* Si(111) covered by NbPd₃, with segregated Sc: ML-r²SCAN interfacial energy -0.5 J/m²
* Ge(111) covered by Nb₃Sn: ML-r²SCAN interfacial energy 0.4 J/m²
* ZnO(0001̄) covered by VAu₂: ML-r²SCAN interfacial energy 0.1 J/m²
* InGaAs₂(001) covered by ScSi: ML-r²SCAN interfacial energy -0.3 J/m²
* AlAs(110) covered by Mo₂B: ML-r²SCAN interfacial energy 1.8 J/m²
* LaIr2 on In2AsP(110): ML-r²SCAN interfacial energy 0.1 J/m²
* Si(110) covered by Ca₃Au: ML-r²SCAN interfacial energy 0.1 J/m²
* Si(001) covered by NbN, with segregated Sc: ML-r²SCAN interfacial energy 0.1 J/m²
* BeTe(110) covered by ZrAl₃: ML-r²SCAN interfacial energy 1.0 J/m²
* c-BN(110) covered by TiNi₂Ga: ML-r²SCAN interfacial energy 3.4 J/m²
* GaP(110) covered by Ru₂B₃: ML-r²SCAN interfacial energy 1.2 J/m²
* Ta2B on Si(001), with segregated Ge: ML-r²SCAN interfacial energy 1.3 J/m²
* Si(110) covered by Er₅Si₃, with segregated Ir: ML-r²SCAN interfacial energy 0.0 J/m²
* GaP(001) covered by ScSn₂: ML-r²SCAN interfacial energy 0.1 J/m²
* 6H-SiC(0001) covered by PtZn: ML-r²SCAN interfacial energy 1.2 J/m²
* MnAs on InAlAs2(001): ML-r²SCAN interfacial energy 1.8 J/m²
* AlN(101̄0) covered by Hf₅Sn₃: ML-r²SCAN interfacial energy 1.8 J/m²
* Rh on diamond(001): ML-r²SCAN interfacial energy 3.7 J/m²
* AlGaSb₂(001) covered by Ta₅B₆: ML-r²SCAN interfacial energy 1.6 J/m²
* GaAs(001) covered by Ta₂AlC: ML-r²SCAN interfacial energy 0.7 J/m²
* β-Ga₂O₃(100) covered by FeGe: ML-r²SCAN interfacial energy 2.0 J/m²
* In₂AsP(001) covered by ScPd₃: ML-r²SCAN interfacial energy 0.3 J/m²
* TiP on c-BN(001): ML-r²SCAN interfacial energy 3.5 J/m²
* Mo2B on Ga2AsSb(110): ML-r²SCAN interfacial energy 1.5 J/m²
* α-Ga₂O₃(0001) covered by Na: ML-r²SCAN interfacial energy -2.2 J/m²
* Zr2Co on c-BN(001): ML-r²SCAN interfacial energy 2.7 J/m²
* GaN(101̄0) covered by YNi: ML-r²SCAN interfacial energy -0.4 J/m²
* diamond(110) covered by Rh₂Sb: ML-r²SCAN interfacial energy 4.2 J/m²
* ZnTe(001) covered by K: ML-r²SCAN interfacial energy -2.1 J/m²
* GaN(0001) covered by NiZn: ML-r²SCAN interfacial energy 1.5 J/m²
* ScNi2 on AlAs(001): ML-r²SCAN interfacial energy 0.4 J/m²
* SiGe(110) covered by AuSb₂: ML-r²SCAN interfacial energy 0.7 J/m²